Actually the ML-estimated shear modulus of MgB3 is 123 GPa.